BaAsSe3 in P2_1/c, no. 14, F-for-Se substitution | ML-DD-RSH-CAM (remark: further charges may be stable) | transition level ε(0/+1) measured from the VBM: 1.19 eV
Zn2MoO4(TeO3) in P2_1, no. 4, H interstitial defect, optimal growth conditions for forming the defect | ML-r²SCAN with HSE06 band edges (remark: further charges may be stable) | formation energy ΔEf with the Fermi level at the center of the bandgap: 0.33 eV